AlLaSr2S5 (Cm, No. 8) | ML-r2SCAN+rVV10 | transverse sound speed 2.62 km/s
Fe2CaOS2 (Pmmn, No. 59) | ML-DFT (r2SCAN) | log moment slope with log volume 0.21